These calculated values have been blurred a little, so none is exact.

For S substituting for O complexed with Sn substituting for Hf in monoclinic hafnium oxide (P2₁/c, No. 14) (remark: a level of S_O–Sn_Hf may be missing), the binding energy Eb ((S_O–Sn_Hf)⁴⁺ from S_O⁴⁺ + Sn_Hf⁰, isolated defects minus complex) expected from approximate HSE06 is about 0.33 eV.
In approximate HSE06, the binding energy Eb ((C_O–La_Hf)²⁺ from C_O³⁺ + La_Hf¹⁻, isolated defects minus complex) associated with C substituting for O complexed with La substituting for Hf in monoclinic hafnium oxide (P2₁/c, No. 14) is about 1.8 eV.
In approximate PBE0, the binding energy Eb ((Be_B–V_N)²⁻ from Be_B¹⁻ + V_N¹⁻, isolated defects minus complex) associated with Be on B's site next to a vacancy of N in BN (F-43m) (remark: Be_B–v_N(-2) has rearranged away from the named sites; v_N can rearrange into a lower defect) is about 0.2 eV.
Result for N on O's site next to a vacancy of O in cubic Sc2O3 (Ia-3), approximate HSE06 level, binding energy Eb (Fermi level at the conduction band minimum, isolated defects minus complex): about -0.1 eV.
For the binding energy Eb ((Si_Ge–V_O)²⁺ from Si_Ge⁰ + V_O²⁺, isolated defects minus complex) of Si on Ge's site next to a vacancy of O in alpha-quartz GeO2 (P3121) (remark: Si_Ge–v_O(+2) may not be converged), approximate HSE06 yields 0.2 eV.
If approximate PBE0 is used for Ge substituting for Zr complexed with Ta substituting for Zr in monoclinic zirconia, the resulting binding energy Eb ((Ge_Zr–Ta_Zr)¹⁺ from Ge_Zr⁰ + Ta_Zr¹⁺, isolated defects minus complex) is 0.60 eV.
According to approximate r2SCAN, the binding energy Eb ((Nb_Zr–V_O)³⁺ from Nb_Zr¹⁺ + V_O²⁺, isolated defects minus complex) for Nb on Zr's site next to a vacancy of O in monoclinic ZrO2 (P21/c) equals about 0.10 eV.
Approximate r2SCAN binding energy Eb ((Hf_Y–Hᵢ)²⁺ from Hf_Y¹⁺ + Hᵢ¹⁺, isolated defects minus complex) for Hf on Y's site next to interstitial H in cubic Y2O3 (Ia-3): about -0.57 eV.
Density functional theory with approximate PBE0 puts the binding energy Eb ((Ga_In–V_O)²⁺ from Ga_In⁰ + V_O²⁺, isolated defects minus complex) for Ga substituting for In complexed with the O vacancy in bixbyite indium oxide at about 0.32 eV.
